| Crystal | Space group | Case | Functional | Formation energy E_f [eV] |
|---|---|---|---|---|
| monoclinic strontium protactinium niobium oxide (Sr4Pa4Nb2O19) | P21 | neutral V(O) center, O-rich regime | ML-r²SCAN | 5.4 |
| Mn3RhO | Pm-3m | neutral Rh vacancy, Rh-rich | ML-r²SCAN | 1.9 |
| orthorhombic palladium selenide (Pd3Se2) | Cmcm | neutral V(Se) center, Se-rich regime | ML-r²SCAN | 1.8 |
| pyrochlore Ir2Lu2O7 | - | neutral V(Lu) center, Lu-rich regime | ML-r²SCAN | 9.6 |
| TiLiSi2O6 clinopyroxene | C2/c | neutral V(O) center, O-rich regime | ML-r²SCAN | 5.8 |
| cubic Hf8BC7 | Fm-3m | neutral V(B) center, B-rich regime | ML-r²SCAN | 0.7 |
| tetragonal WO2 (tungsten dioxide) | P4/ncc | neutral V(O) center, O-rich regime | ML-r2SCAN+U | 5.7 |
| rhombohedral Co-Cu-Hf compound CoCu7Hf6 | R-3m | neutral V(Cu) center, Cu-rich regime | ML-r²SCAN | 1.3 |
| BaAl2Te4 | I4/m | neutral Te vacancy, Te-rich | ML-r2SCAN+rVV10 | 2.9 |
| La3CuSi5 | P-62m | neutral Cu vacancy, Cu-rich | ML-r²SCAN | 0.8 |
| monoclinic palladium copper phosphide (Pd8CuP2) | C2/m | neutral V(Pd) center, Pd-rich regime | ML-r²SCAN | 0.9 |
| triclinic lanthanum rhodium silicide (La2RhSi3) | P1 | neutral V(La) center, La-rich regime | ML-r²SCAN | 4.4 |
| orthorhombic Zn4CdTe4Se | Imm2 | neutral V(Zn) center, Zn-rich regime | ML-r2SCAN+rVV10 | 2.7 |
| orthorhombic Cs-Ag-Sn compound Cs3AgSn4 | Pmmn | neutral V(Sn) center, Sn-rich regime | ML-r2SCAN+rVV10 | 1.6 |
| monoclinic yttrium magnesium indium nitride (Y9Mg6In3N16) | P21 | neutral V(N) center, N-rich regime | ML-r²SCAN | 1.8 |
| AuTaS2 | P-6m2 | neutral S vacancy, S-rich | ML-r²SCAN | 3.2 |
| C13H13NO2 | P21 | neutral O vacancy, O-rich | ML-r²SCAN | 3.0 |
| monoclinic Gd3ONS2 | C2/m | neutral V(N) center, N-rich regime | ML-r²SCAN | 3.9 |
| Nd4Ho4Al3In3Mo2O24 | P-1 | neutral O vacancy, O-rich | ML-r²SCAN | 4.9 |
| monoclinic barium silver carbide (BaAgC) | C2/m | neutral V(C) center, C-rich regime | ML-r²SCAN | 2.0 |
| rhombohedral vanadium molybdenum oxide (VMoO3) | R3c | neutral v(O) center, O-rich regime | ML-r²SCAN | 5.6 |
| tetragonal NbNi7Ge4Rh3N | P4mm | neutral V(N) center, N-rich regime | ML-r²SCAN | 0.8 |
| orthorhombic Tb5Sb4Te | Immm | neutral V(Te) center, Te-rich regime | ML-r2SCAN+rVV10 | 4.4 |
| K2Sn(BO3)2 | R-3m | neutral O vacancy, O-rich | ML-r²SCAN | 5.5 |